Machine-learning estimates, not calculations

crystal	symmetry	system	method	migration barrier [eV]
aluminum nitride	-	Hf_{i} diffusion, +2 charge state	ML-predicted r2SCAN	2.11
C	Fd-3m	Si migration by the interstitial mechanism, diamond-cubic, charge +4	ML-estimated HSE06	2.97
θ-alumina	-	Ge_{i} diffusion, -2 charge state	ML-predicted r2SCAN	0.54
rutile germanium dioxide	-	N_{i} diffusion, -3 charge state	ML-r2SCAN	1.63
ZrO2	P42/nmc	Ni migration by the interstitial mechanism, tetragonal, charge +1	estimated HSE06	1.76